Properties predicted by machine learning for known or invented materials (not simulated directly).

Crystal & Method & Remark & Predicted optical band gap Eg from the Tauc plot [eV] \\
\hline
Se0.64S0.22Ge0.14 glass & ML-r2SCAN with HSE06's shift & a learned potential made the glass; this method failed a lab check & 1.79 \\
lanthanum zirconium oxynitride glass (Zr/(La+Zr) = 0.05, N/(N+O) = 0.1) & ML-r2SCAN with HSE06's shift & a learned potential made the glass; this method failed a lab check & 3.34 \\